Estimates, from a fitted model

compound | ML-estimated Debye temperature [kelvins]
Nb₀.₇₅Zr₀.₂₅: 229
Y3Si2: 368
Zr2CuC: 357
Ho₃AsON₄: 411
CoS₀.₁₇₈Te₀.₇₁₂: 235
Fe₂BiBrS₂O₉: 330
Mn₃Sn₀.₄₁Zn₀.₅₉C: 405
CeZn₄Tl: 232
Rb₂AuI: 122
Gd₂₆Ga₉Os₈: 204
FeSe₀.₈O₀.₂: 215
Nb₀.₄₈Re₀.₅₂ (Im-3m): 384
Li₀.₈₈Nb₃O₀.₆N₃.₄: 465
Sr₂Mn₂FeAs₂O₂ (I4/mmm): 267
Ba0.1La0.9Cu9.74Os2 (Cmcm): 280
GdNiP: 330